* P63/mmc MnAs(10-10) on I-42m Cu2CdSnS4(001): ML-r2SCAN+rVV10 (remark: this method failed a lab check) work of separation 0.6 J/m²
* rhombohedral BaTiO3(11-20)/tetragonal Ga2AsP(001) [zincblende (100)] junction: ML-r2SCAN+rVV10 (remark: this method failed a lab check) work of separation 1.0 J/m²
* cubic YPt3(100)/hexagonal AuSn(10-11) junction: ML-r2SCAN+rVV10 (remark: this method failed a lab check) work of separation 3.1 J/m²
* orthorhombic LaOS(110)/orthorhombic TcP3(100) junction: ML-r2SCAN+rVV10 (remark: this method failed a lab check) work of separation 0.8 J/m²
* cubic V3Sb(100)/rock-salt LiI(100) junction: ML-r2SCAN+rVV10 (remark: this method failed a lab check) work of separation 0.8 J/m²
* hexagonal C(0001)/trigonal Ag2BaS2(0001) junction: ML-r2SCAN+rVV10 (remark: this method failed a lab check) work of separation 0.4 J/m²
* rock-salt CdO(100)/cubic BeSe(110) junction: ML-r2SCAN+rVV10 (remark: this method failed a lab check) work of separation 0.9 J/m²
* fluorite CaF2(111)/tetragonal BaCu2O2(100) junction: ML-r2SCAN+rVV10 (remark: this method failed a lab check) work of separation 0.5 J/m²
* cubic C(111)/perovskite YScO3(100) junction: ML-r2SCAN+rVV10 (remark: this method failed a lab check) work of separation 2.9 J/m²
* P4/nmm LaSF(001) on P2/c Lu2WO6(100): ML-r2SCAN+rVV10 (remark: this method failed a lab check) work of separation 1.0 J/m²
* cubic C(110)/hexagonal MgTe(10-10) junction: ML-r2SCAN+rVV10 (remark: this method failed a lab check) work of separation 1.0 J/m²
* trigonal Ta2C(01-11)/B27-TiB(001) junction: ML-r2SCAN+rVV10 (remark: this method failed a lab check) work of separation 4.5 J/m²